Approximate values: calculated results with some random noise added.

Within approximate HSE06 hybrid DFT, the (0/-1) CTL above the VBM for Ga replacing Si complexed with Ga replacing Si (Ga_{Si}–Ga_{Si}) in 4H-SiC (P63mc, #186) comes to about 0.0 eV.
Modelling a film of crystalline Ru3W on amorphous ZrO2, with 4.5 interfacial O atoms per nm² (remark: a learned potential made the glass) with approximate r2SCAN meta-GGA, one finds that the unrelaxed Wad is 2.39 J m⁻².
The approximate HSE06 hybrid DFT prediction for the partition energy ΔE (in Ge − in Si0.25Ge0.75) of substitutional S on Ge or Si sites at the Ge/Si0.25Ge0.75(001) interface (1.59 x 10^14 cm^-2) (remark: the alloy is an ordered stand-in) is 0.2 eV.
Within approximate HSE06 hybrid DFT, the (-1/-2) CTL above the VBM for S on O's site next to Zr on Si's site in alpha-quartz SiO2 (P3221) (remark: some electrons of S_O–Zr_Si(-2) may be the host's own) comes to 7.07 eV.
As for C replacing O complexed with P replacing Si (C_{O}–P_{Si}) in low quartz (SiO2), the (+1/0) CTL above the VBM with approximate PBE0 comes out at about 3.2 eV.
What does approximate r2SCAN meta-GGA give for the unrelaxed Wad of a film of RhRu on amorphous SiO2 (remark: a learned potential made the glass)? about 0.2 J m⁻².
The approximate r2SCAN meta-GGA data give the (+1/-1) CTL above the VBM for an interstitial H atom (H_{i}) in A-type La2O3 as 2.92 eV.
